Surrogate-model predictions

Compound & Theory & Remark & Separation work [J/m^2] \\
\hline
cubic NiMnSb (100)/hexagonal Si$_{3}$N$_{4}$ (10-10) & surrogate r2SCAN+rVV10 & this method failed a lab check: work of separation & 2.34 \\